Surrogate-model predictions

surrogate r2SCAN+rVV10 predicts that a film of rock-salt ErAs (100) on cubic LuMg (100) has a work of separation of 1.92 J/m².
surrogate r2SCAN+rVV10 predicts that a film of hexagonal Zr$_5$Si$_3$ (10-10) on β-Mo$_2$N (100) has a work of separation of 3.59 J/m².
surrogate r2SCAN+rVV10 gives a film of cubic HfN (100) on tetragonal Nb$_5$Se$_4$ (100) a work of separation of 0.88 J/m².
surrogate r2SCAN+rVV10 gives P-43m Cu3VS4(100) on I41/a CaMoO4(001) a work of separation of 0.79 J/m².
surrogate r2SCAN+rVV10 predicts that the SrO (110)–Ta (110) interface (remark: this method failed a lab check: a work of adhesion's change between two substrates) has a work of separation of 2.26 J/m².
surrogate r2SCAN+rVV10 predicts that the MgB-ended MgB$_2$ (10−14)–NiAl (110) interface (remark: this method has passed no lab check, and failed one on pairs that react) has a work of separation of 2.3 J/m².
surrogate r2SCAN+rVV10 gives a film of rhombohedral LiPb (01-12) on cubic Ta$_3$Al$_2$C (110) a work of separation of 1.98 J/m².
surrogate r2SCAN+rVV10 gives a film of cubic PrB$_6$ (111) on CsCl-type HoHg (111) a work of separation of 2.05 J/m².
surrogate r2SCAN+rVV10 predicts that a film of cubic Mo$_3$Ga (110) on cubic KCl (110) (remark: this method failed a lab check: work of separation) has a work of separation of 0.85 J/m².
surrogate r2SCAN+rVV10 gives a film of tetragonal TiGa$_3$ (001) on monoclinic TaTe$_2$ (20-1) a work of separation of 1.18 J/m².
surrogate r2SCAN+rVV10 gives Pm-3m Sc3InN(100) on Fm-3m CoSi2(110) a work of separation of 2.92 J/m².
surrogate r2SCAN+rVV10 gives a film of 1T'-MoTe$_2$ (001) on hexagonal BaAg$_5$ (10-10) a work of separation of 1.11 J/m².